Estimates from a network trained on simulations.

Mg30AlCrO32 in P4/mmm
functional: ML-r²SCAN+U
incompressibility: 166 GPa